Surrogate-model predictions

Task: estimate the ML-predicted r2SCAN+rVV10 result for a film of CrB-type NiB(110) on fluorite-type PtIn2(111).
Answer: work of separation 2.3 J/m²

Task: estimate the ML-predicted r2SCAN+rVV10 result for P63/mmc Cr2AlC(10-10) on I4/mmm VNi3(101).
Answer: work of separation 3.9 J/m²

Task: estimate the ML-predicted r2SCAN+rVV10 result for a film of cubic TaC(100) on cubic antiperovskite Ca3PN(100) (remark: this method failed a lab check: work of separation).
Answer: work of separation 1.4 J/m²

Task: estimate the ML-predicted r2SCAN+rVV10 result for a film of body-centered tetragonal In(110) on monoclinic MgWO4(010) (remark: this method failed a lab check: work of separation).
Answer: work of separation 0.3 J/m²

Task: estimate the ML-predicted r2SCAN+rVV10 result for Pt(111) on MgCO3(10−14) (calcite structure) (remark: this method failed a lab check: a work of adhesion's change between two substrates).
Answer: work of separation 0.6 J/m²

Q: What does ML-predicted r2SCAN+rVV10 give for a film of D022 NbGa3(001) on orthorhombic antiperovskite Ba3GeO(010) (remark: this method failed a lab check: work of separation)?
A: The work of separation is 1 J/m².

Task: estimate the ML-predicted r2SCAN+rVV10 result for a film of hexagonal Zr5Al3C(10-11) on rhombohedral RbTbSe2(10-14) (remark: this method failed a lab check: work of separation).
Answer: work of separation 1.3 J/m²

Task: estimate the ML-predicted r2SCAN+rVV10 result for a film of rhombohedral YOF(0001) on scheelite CaWO4(112).
Answer: work of separation 0.8 J/m²